Estimates for ideal, clean interfaces

1. Mg<sub>3</sub>Sb<sub>2</sub>(0001) covered by InSe(0001) [P-6m2]: ML-r2SCAN+rVV10 W<sub>sep</sub> 0.37 J/m^2
2. ZnAs<sub>2</sub>(100) covered by Ni<sub>3</sub>Sn<sub>4</sub>(100): ML-r2SCAN+rVV10 (remark: this method failed a lab check: work of separation) W<sub>sep</sub> 1.72 J/m^2
3. AgI(110) covered by ErMg(111): ML-r2SCAN+rVV10 (remark: this method failed a lab check: work of separation) W<sub>sep</sub> 1.93 J/m^2
4. P6/mmm MgB2(10-11) on P4/mmm SrNb4O6(001): ML-r2SCAN+rVV10 W<sub>sep</sub> 1.17 J/m^2
5. I4/mmm Sr2TiO4(001) on P4mm BaTiO3(110): ML-r2SCAN+rVV10 W<sub>sep</sub> 0.81 J/m^2
6. hexagonal NbN(10-10) covered by Hf<sub>2</sub>Si(211): ML-r2SCAN+rVV10 W<sub>sep</sub> 3.52 J/m^2
7. film of La(001) on C54-structured TiSi<sub>2</sub>(001): ML-r2SCAN+rVV10 (remark: this method has passed no lab check, and failed one on pairs that react) W<sub>sep</sub> 2.33 J/m^2
8. CaZnF<sub>4</sub>(101) covered by K(110): ML-r2SCAN+rVV10 (remark: this method failed a lab check: work of separation) W<sub>sep</sub> 0.84 J/m^2
9. Pt<sub>2</sub>Ge<sub>3</sub>(100) covered by IrO<sub>2</sub>(100): ML-r2SCAN+rVV10 W<sub>sep</sub> 2.71 J/m^2
10. film of Be(0001) on LiYF<sub>4</sub>(101): ML-r2SCAN+rVV10 (remark: this method failed a lab check: a work of adhesion's change between two substrates) W<sub>sep</sub> 0.49 J/m^2
11. AgTcO<sub>4</sub>(001) covered by SrMoO<sub>4</sub>(001): ML-r2SCAN+rVV10 W<sub>sep</sub> 0.96 J/m^2
12. Pt<sub>2</sub>Si(112) covered by ScRh<sub>3</sub>(100): ML-r2SCAN+rVV10 W<sub>sep</sub> 3.91 J/m^2
13. Ba<sub>3</sub>V<sub>2</sub>O<sub>8</sub>(0001) covered by cubic SrZrO<sub>3</sub>(100): ML-r2SCAN+rVV10 W<sub>sep</sub> 0.72 J/m^2
14. α-W(110) covered by TaSi<sub>2</sub>(0001): ML-r2SCAN+rVV10 W<sub>sep</sub> 5.11 J/m^2
15. Rh(100) covered by LaRh(111): ML-r2SCAN+rVV10 W<sub>sep</sub> 3.67 J/m^2
16. tetragonal PbTiO<sub>3</sub>(210) covered by Sr<sub>2</sub>NI(10-14): ML-r2SCAN+rVV10 W<sub>sep</sub> 2.19 J/m^2
17. NdOBr(001) covered by Sr<sub>4</sub>P<sub>2</sub>O(110): ML-r2SCAN+rVV10 W<sub>sep</sub> 0.33 J/m^2
18. film of Hf(0001) on PtSi(011): ML-r2SCAN+rVV10 (remark: this method has passed no lab check, and failed one on pairs that react) W<sub>sep</sub> 3.8 J/m^2
19. Im-3m W(111) on I4/mmm Pr2O2Te(103): ML-r2SCAN+rVV10 (remark: this method failed a lab check: work of separation) W<sub>sep</sub> 1.97 J/m^2
20. cubic LaAlO<sub>3</sub>(100) covered by HfIr<sub>3</sub>(100): ML-r2SCAN+rVV10 (remark: this method failed a lab check: work of separation) W<sub>sep</sub> 2.96 J/m^2
21. Fd-3m Mg2GeO4(111) on C2/m MnPS3(001): ML-r2SCAN+rVV10 W<sub>sep</sub> 0.53 J/m^2
22. Zn<sub>2</sub>SnO<sub>4</sub>(001) [spinel (100)] covered by PbS(100): ML-r2SCAN+rVV10 W<sub>sep</sub> 1.21 J/m^2
23. Ca<sub>2</sub>SiO<sub>4</sub>(010) covered by InBO<sub>3</sub>(10-11): ML-r2SCAN+rVV10 W<sub>sep</sub> 2.11 J/m^2
24. film of AgMg(110) on Pd<sub>2</sub>Si(0001): ML-r2SCAN+rVV10 (remark: this method has passed no lab check, and failed one on pairs that react) W<sub>sep</sub> 2.4 J/m^2